Approximate values: calculated results with some random noise added.

With exchange and correlation described by approximate r²SCAN, the partitioning energy (bulk Al0.25Ga0.75N minus bulk GaN) for Sc_Al or Sc_Ga at the Al0.25Ga0.75N/GaN(0001) interface (2D concentration of 2.85×10¹⁴ atoms per cm²) is about -0.2 eV.
For a system consisting of Sn in place of Ge or Si at the interface of Ge on Si(111) (1.95×10¹⁴ per cm²), the approximate HSE06 partition energy ΔE_part (in Ge relative to in Si) is 0.0 eV.
Based on approximate r²SCAN, the impurity energy in bulk Si0.5Ge0.5 relative to bulk germanium for interstitial hydrogen at the interface of Si0.5Ge0.5 grown on (001)-oriented germanium (2D concentration of 1.55×10¹⁴ atoms per cm²) (remark: the alloy is an ordered stand-in) is estimated at about -0.1 eV.
In this work, the partitioning energy (bulk In0.5Al0.5As minus bulk InP) for Se_As or Se_P at the In0.5Al0.5As/InP(001) interface (2D concentration of 1.43×10¹⁴ atoms per cm²) at the approximate HSE06 level is 0.0 eV.
In approximate HSE06, the partitioning energy (bulk In0.25Ga0.75N minus bulk GaN) associated with F as an interstitial at the interface of In0.25Ga0.75N on GaN(0001) (2.85×10¹⁴ per cm²) is -0.59 eV.
At the approximate HSE06 level, the partition energy ΔE_part (in Ge relative to in Si) for S replacing Ge or Si at the interface between Ge and the Si(110) substrate (2D concentration of 1.59×10¹⁴ atoms per cm²) is about -0.47 eV.
This section concerns phosphorus substituted for arsenic at the interface of Al0.25Ga0.75As grown on GaAs(001) (2D concentration of 1.56×10¹⁴ atoms per cm²), whose partitioning energy (bulk Al0.25Ga0.75As minus bulk GaAs) in approximate r²SCAN is about -0.1 eV.
This section concerns N in place of Ge or Si at the interface of Si0.5Ge0.5 on Si(001) (1.69×10¹⁴ per cm²) (remark: another sort of site lies lower; the alloy is an ordered stand-in), whose impurity energy in bulk Si0.5Ge0.5 relative to bulk silicon in approximate r²SCAN is 0.10 eV.
If approximate HSE06 is used for In in place of Ge or Si at the interface of Si on Si0.75Ge0.25(001) (1.66×10¹⁴ per cm²) (remark: the alloy is an ordered stand-in), the resulting dopant energy in bulk Si relative to bulk Si0.75Ge0.25 is about 0.11 eV.
Using approximate HSE06, we find that the impurity energy in bulk Si0.5Ge0.5 relative to bulk germanium for Cu as an interstitial at the interface of Si0.5Ge0.5 on Ge(001) (1.55×10¹⁴ per cm²) (remark: another sort of site lies lower; the alloy is an ordered stand-in) is about -0.3 eV.
Density functional theory with approximate HSE06 puts the impurity energy in bulk GaAs relative to bulk germanium for interstitial oxygen at the interface of GaAs grown on (110)-oriented germanium (2D concentration of 1.46×10¹⁴ atoms per cm²) at about 0.47 eV.
For Al in place of Ge or Si at the interface of Si0.5Ge0.5 on Ge(001) (1.55×10¹⁴ per cm²) (remark: the alloy is an ordered stand-in), the approximate r²SCAN impurity energy in bulk Si0.5Ge0.5 relative to bulk germanium is about 0.23 eV.
As for interstitial Cu at the Ge/Si(111) interface (2D concentration of 1.95×10¹⁴ atoms per cm²) (remark: another sort of site lies lower), the partition energy ΔE_part (in Ge relative to in Si) with approximate HSE06 comes out at 0.52 eV.
The short answer is that the approximate r²SCAN partitioning energy (bulk Al0.5Ga0.5As minus bulk GaAs) for tellurium substituted for arsenic at the interface of Al0.5Ga0.5As grown on GaAs(001) (2D concentration of 1.56×10¹⁴ atoms per cm²) is -0.02 eV.
The predicted partitioning energy (bulk Al0.25Ga0.75N minus bulk GaN) for As in place of N at the interface of Al0.25Ga0.75N on GaN(0001) (2.85×10¹⁴ per cm²), using approximate r²SCAN, is 0.32 eV.
System: interstitial copper at the interface of Si0.5Ge0.5 grown on (001)-oriented germanium (2D concentration of 1.55×10¹⁴ atoms per cm²) (remark: another sort of site lies lower; the alloy is an ordered stand-in); functional: approximate r²SCAN; impurity energy in bulk Si0.5Ge0.5 relative to bulk germanium: about -0.39 eV.
